The ML-estimated thermal conductivity of LaYb0.8Lu0.2O3 (Pnma) is 0.0208 W/(cm K).

Properties of La8Sb2O15
ML-estimated thermal conductivity κ: 1.60 W/(m K)

Exercise 4. Use the fact that the ML-estimated total thermal conductivity of Ag0.96BrTl0.04 is 0.59 W/(m K).

It is well established that the ML-estimated thermal conductivity of Pb0.6Sn0.4Se is 1.5 W/m·K.